formula	space group	method	spin-splitting coefficient αVB [eV Å]
NpY2Sr3O9	P-3m1, No. 164	ML-r2SCAN + SOC	0.0000
AgCuMnGeSe4	I-4	ML-r2SCAN + SOC	0.2277
Tl4Si2IBr3	P-3m1	ML-r2SCAN + SOC	0.0000
Sr14H15BrClN3O3	P-1, No. 2	ML-r2SCAN + SOC	0.0000
KV3O6(TeO3)2	Pbcm	ML-r2SCAN + SOC	0.0000
Sn2Cs2Te2S	C2/m, No. 12	ML-r2SCAN + SOC	0.0000
AgRb2Cl3	Pnma, No. 62	ML-r2SCAN + SOC	0.0000
ordered Cd0.5Hg0.5Br2	R-3m, No. 166	ML-r2SCAN + SOC	0.0000